Approximate values from a learned model for known or invented materials (not simulated directly).

Calculations on Ba$_{2}$LaPaO$_{6}$ [C2/m] with ML-r2SCAN+SOC yield a spin-splitting energy ΔE (CB) of 0.0 meV.
With ML-r2SCAN+SOC, we obtain for Ca$_{3}$SnH$_{2}$ [Cmcm] a spin-splitting energy ΔE (CB) of 0.0 meV.